These calculated values have been blurred a little, so none is exact

formula, space group, case, theory, "E_bind ((F_O-Hf_Al)²⁺ formed from F_O⁺ + Hf_Al⁺, energy released on pairing) [eV]"
alpha-Al2O3, R-3c, F on O's site next to Hf on Al's site, approximate hybrid DFT (HSE06), -0.46